Surrogate-model predictions

Crystal & Functional & Remark & Work of separation per unit area [J/m^2] \\
\hline
monoclinic TaSb$_{2}$(10$\bar{1}$)/cubic BeSe(100) & estimated r2SCAN+rVV10 & this method failed a lab check: work of separation & 0.4 \\